Surrogate-model predictions

surrogate HSE06 predicts that the F_Si-La_C complex in 4H-SiC has a complex binding energy, F_Si(+2) + La_C(+2) → F_Si–La_C(+4) of 2.2 eV.
estimated HSE06 predicts that H at an interstitial site with Ge at a site normally held by Al as its nearest neighbour in θ-Al2O3 has a binding energy (positive if they attract) (Ge_Al(-1) + H_i(-1) → Ge_Al–H_i(-2)) of -0.15 eV.
ML-estimated HSE06 predicts that the As_O-Li_i pair in monoclinic HfO2 (P21/c) has a neutral-state association energy of 3.57 eV.
ML-HSE06 predicts that the first-neighbour pair formed by an extra Fe atom between lattice sites and substitutional Sb on the Si site in silicon has a binding energy for E_F pinned at the valence band's top of -0.4 eV.
ML-estimated r2SCAN gives Lu migration by the interstitial mechanism in AlN (P63mc) (wurtzite, charge +3) a diffusion barrier of 1.55 eV.
ML-r2SCAN gives the interstitial Ti atom in charge state +3 in wurtzite ZnO an energy barrier for diffusion (excluding formation) of 1.24 eV.
ML-estimated r2SCAN gives diffusing Sc interstitials [+3] in orthorhombic Si2N2O a migration barrier of 0.97 eV.
ML-estimated r2SCAN gives Co_i^0 in ZrO2 (P21/c) (monoclinic) a migration energy of 2.09 eV.
ML-HSE06 gives the V_N defect in the first coordination shell of a vacancy on the N sublattice in wurtzite GaN (remark: shallow levels aren't counted) a transition level for +2/+1 relative to the VBM of 2.4 eV.
ML-predicted HSE06 gives the As_Ge-As_Si complex in SiGe, ordered as zinc blende (the real alloy is random) a binding energy (positive if they attract) (As_Ge(+1) + As_Si(+1) + e⁻ → As_Ge–As_Si(+1)) of 0 eV.
ML-predicted HSE06 predicts that substitutional Mg on the Zr sublattice beside Lu substituting for Zr in HfZrO4 (Pc) (an ordered alloy) (remark: shallow levels aren't counted) has a +1/0 level relative to the VBM of 0.66 eV.
ML-estimated HSE06 gives the I_S-Cr_i complex in 2H-MoS2 (P63/mmc) (remark: shallow levels aren't counted) a ε(+3/+2) above the valence band maximum of 0.31 eV.
estimated HSE06 gives one B atom in place of a host La atom next to one O atom in an interstitial position in hexagonal La2O3 (remark: shallow levels aren't counted) a -2/-4 thermodynamic level (from VBM) of 4.89 eV.
ML-estimated r2SCAN predicts that interstitial Mg atoms in charge state 0 in C (diamond-cubic) has a rate-limiting migration barrier of 1.99 eV.
ML-estimated HSE06 predicts that Ge on Ga's site next to Na on Ga's site in monoclinic Ga2O3 (remark: shallow levels aren't counted) has a 0/-1 level, VBM-referenced of 1.03 eV.
ML-estimated HSE06 predicts that the F_O substitutional defect and Mg substituting for Ti on neighbouring sites in rutile TiO2 (remark: shallow levels aren't counted) has a +1/-1 transition level relative to the CBM (downward) of 2.92 eV.
estimated HSE06 gives Ta on Sn's site next to Ta on Sn's site in cassiterite (SnO2) a fixed-charge binding energy (q = +2) of -0.21 eV.
ML-r2SCAN gives interstitially diffusing Ag, q = +2 in quartz-type GeO2 a kinetic barrier to long-range diffusion of 0.27 eV.
estimated HSE06 gives the K_Ga-V_Ga pair in zinc-blende GaAs (remark: shallow levels aren't counted) an energy of the -1/-2 transition above the valence band top of 0.85 eV.
ML-estimated HSE06 gives the first-neighbour pair formed by Cd substituting for In and an interstitial Ni atom in zinc-blende InP (F-43m) a charge-conserving binding energy for Cd_In(-1) + Ni_i(+1) → Cd_In–Ni_i(0) of 0.54 eV.
ML-estimated HSE06 predicts that substitutional Cl on the As sublattice diffusing with a As vacancy in the +1 charge state in zinc-blende AlAs has a migration barrier of 2.61 eV.
ML-estimated HSE06 gives C on Si's site next to Cu on Si's site in α-quartz SiO2 an energy lowering upon pairing, C_Si(0) + Cu_Si(-3) → C_Si–Cu_Si(-3) of 0.77 eV.
estimated r2SCAN predicts that Cu(i) with charge +2 in rock-salt MgO has an energy barrier for diffusion (excluding formation) of 0.78 eV.